Estimates, from a fitted model

For each compound: ML-estimated energy of formation [eV/atom]; ML-estimated coefficient of thermal conductivity [W/(m K)]; ML-estimated melting point [kelvin]
Mn3S = -0.42 3.81 1406
Ca3B2Ni3 = -0.32 9.8 1311
LiSb = -0.44 6.8 800
MgS2 = -1.17 4.64 1290
scandium bismuthide = -0.89 22.9 1947
SnCs2 = -0.33 0.51 774
CuNiS2 = -0.40 7.4 1116
Rh2Pb17 = -0.08 10.1 606
NdCo0.99Cr0.01O2.985 = -2.59 4.52 2025
Sr(HO)2 = -2.01 8.1 1016
EuCdBr4 = -1.73 0.76 847
SnMo2O8 = -1.90 3.86 1159
CaNi = -0.10 47.3 1050
BaIn = -0.51 9.6 1087
Cs2Zn2AsI3O11 = -1.24 0.79 950
Sm3Sc5As2O17 = -3.37 2.37 1987